Approximate values from a learned model for real and hypothetical materials.

According to ML-r2SCAN+rVV10 with HSE06 band edges, ML MoTe2 contacted by NbN(100) (remark: this method failed a lab check) has a ΦBn of 0.32 eV.

At the ML-DFT-PBEsol level, the (101) Pd3Au2In4 surface (C2/m) shows a work function Φ of 4.56 eV.

According to ML-r2SCAN+rVV10, Cu2GeTe3(010) with a LaMg3(100) overlayer (remark: this method failed a lab check) has a work of separation of 1.90 J/m².

According to ML-DFT-r2SCAN, TlCaF3 (R3m) has a bulk modulus K of 49.3 GPa.

According to ML-r2SCAN with HSE06 band edges, Ta5B6/Ga2AsSb(110) (remark: this method failed a lab check) has a ΦBn of 0.02 eV.

According to ML-DFT-r2SCAN, Cu2Si2AgP (P-3m1) has an estimated bandgap of 0.00 eV.

At the ML-DFT-r2SCAN level, Na3Ca2NpS6 (C2/m) shows an effective mass (holes) of 8.8 mₑ.

At the ML-DFT-r2SCAN level, the interchange of one K atom and one Cd atom in KPrCd2S4 (P-3m1) (charge: 0) shows a defect formation energy E_form of a closely spaced antisite pair of 1.43 eV.

At the ML-r2SCAN+rVV10 level, MgBr2 (magnesium bromide) (P-3m1) shows an average electron effective mass of 0.32 mₑ.

At the ML-DFT-r2SCAN level, Cs2LaNp3O12 (R-3m) shows an estimated bandgap of 0.56 eV.

According to an ML model of a dielectric-dependent hybrid + SOC, SrHf0.75Zr0.25O3/KTaO3, coherently strained to (001)-oriented KSbO3 (remark: this method failed a lab check) has a conduction band step from SrZr0.25Hf0.75O3 to KTaO3 of -2.19 eV.

According to ML-DD-r2SCANH with spin-orbit coupling, LaSb3S6 (Pmn21) has an estimated bandgap of 1.75 eV.

At the ML-DFT-r2SCAN level, the (001) Ba2CoN2 surface (I4/mmm) (from the bulk band edges) shows a VBM depth below vacuum of 1.87 eV.

According to ML-r2SCAN+rVV10, Al3In4GaGeSb8 (P4_2/nnm) has an average linear thermal expansion coefficient at 300 K of 7.6 ppm/K.

According to ML-r2SCAN+rVV10, the (010) ordered Sc0.75Ga0.25N surface (Pmn2_1) has an E_surf of 1.67 J/m².

According to ML-DFT-HSE06, Li incorporated on the Sr sublattice in Sr3GeO (Pnma) (remark: further charges may be stable) has an ε(0/−) − Ev of 0.00 eV.

According to ML-DFT-HSE06, Ca incorporated on the La sublattice in NaLaS2 (sodium lanthanum sulfide) (C2/m) (remark: further charges may be stable) has an ε(+/0) − Ev of 0.43 eV.

At the ML-r2SCAN+rVV10 level, hexagonal MoTe2(0001) with a Ba3SnO(110) overlayer (remark: this method failed a lab check) shows a work of separation of 0.62 J/m².

At the ML-DFT-r2SCAN level, Sr5Pd4 (C2/m) shows an intraband plasma frequency of 2.54 eV.

According to ML-DFT-r2SCAN, NiGe on InP(110) has an interfacial energy σ of 1.01 J/m².

According to ML-r2SCAN+rVV10, amorphous Hf57Al26Ba17 oxynitride with 46% N (remark: a learned potential made the glass) has a density ρ of 7.41 g cm⁻³.

According to ML-r2SCAN+rVV10, Sc6SnAs2S3 (C2/m) (remark: without LO-TO splitting) has a highest-frequency Γ mode without LO–TO splitting of 317 1/cm.

At the ML-DFT-r2SCAN level, crystalline IrNi in contact with a-ZrO2 (remark: a learned potential made the glass) shows an unrelaxed W_sep of 1.62 J/m².

According to ML-DFT-r2SCAN, crystalline Pd3Zr in contact with a-Al2O3, interfacial oxygen 2 nm⁻² (remark: a learned potential made the glass; this method failed a lab check) has a Φm,eff of 4.50 eV.

According to ML-r2SCAN+rVV10, CsRbNa2Pd2Se4 (P1) has an estimated bandgap of 1.02 eV.

According to ML-r2SCAN+rVV10, the (110) surface of Sr(OH)2 (P21/c) has a VBM depth below vacuum of 5.02 eV.

At the ML-PBEsol + SOC level, RhTaC2 (P4/mmm) shows an electrical resistivity at 300 K of 18.8 uOhm cm.

At the ML-r2SCAN+rVV10 level, C13H17BrCl2Al2OPtRu (P-1) shows an average electron effective mass of 7.6 mₑ.

At the ML-r2SCAN, quasi-harmonic to first order level, B2TeO6 (P4_2/mnm) shows a direction-averaged linear expansion coefficient αL(300 K) computed with the r2SCAN functional of 4.7 ppm/K.

According to ML-DFT-r2SCAN, GaCr3Re2S8 (R-3m) has an E_f of -0.74 eV atom⁻¹.

At the ML-r2SCAN+rVV10 level, the SiCl2Te4 bilayer (remark: this method failed a lab check) shows a work of separation of 0.248 J/m².

According to ML-r2SCAN+rVV10, ZnP2(001) with an Ag2SiS3(10-1) overlayer (remark: this method failed a lab check) has a work of separation of 0.61 J/m².